Machine-learning estimates, not calculations

1. cubic GaP, F-Li pair (Fᵢ–Liᵢ): surrogate HSE06 E_bind (positive means attraction) for Fᵢ• + Liᵢ• -> (Fᵢ-Liᵢ)•• -0.06 eV
2. fluorite-type CaF₂ (space group Fm-3m), N diffusing interstitially, 3- charge state: ML-predicted r2SCAN migration barrier 1.33 eV
3. HfZrO₄ (space group Pc), C-F pair (C_{Hf}–Fᵢ), ordered alloy: ML-HSE06 E_bind (positive means attraction) for C_{Hf}′′ + Fᵢ′ -> (C_{Hf}-Fᵢ)′′′ 0.62 eV
4. SiC (space group P63mc), Mg migration by the interstitial mechanism, 4H, charge +2: ML-r2SCAN migration barrier 2.41 eV
5. beta-Si₃N₄, Ca-vacancy pair (Ca_{Si}–V_{N}): estimated HSE06 (remark: shallow levels aren't counted) (+2/+1) double donor level above the valence band 0.28 eV
6. Si-I, Al-Pd pair (Al_{Si}–Pd_{Si}): ML-predicted HSE06 (remark: shallow levels aren't counted) (0/-1) acceptor level above the valence band 0.69 eV
7. alpha-Ge, vacancy-Be pair (V_{Ge}–Beᵢ): ML-predicted HSE06 E_bind (positive means attraction) for V_{Ge}′′ + Beᵢ× -> (V_{Ge}-Beᵢ)′′ 2.56 eV
8. monoclinic ZrO₂ (space group P2₁/c), Ga-S pair (Ga_{Zr}–S_{O}): ML-HSE06 E_bind (positive means attraction) for Ga_{Zr}′ + S_{O}•••••• -> (Ga_{Zr}-S_{O})••••• 2.98 eV
9. SnO (space group P4/nmm), Mo migration by the interstitial mechanism, tetragonal, charge +1: surrogate r2SCAN migration barrier 0.9 eV
10. bixbyite Y₂O₃, Cl-Y pair (Cl_{O}–Yᵢ): surrogate HSE06 E_bind (positive means attraction) for Cl_{O}• + Yᵢ• -> (Cl_{O}-Yᵢ)•• 0.19 eV
11. anatase TiO₂ (space group I4₁/amd), B-K pair (B_{Ti}–Kᵢ): estimated HSE06 E_bind (positive means attraction) for neutral defects 3.42 eV
12. C (space group Fd-3m), interstitial Cl next to interstitial H: estimated HSE06 E_bind (positive means attraction) for Clᵢ• + Hᵢ• -> (Clᵢ-Hᵢ)•• 0.06 eV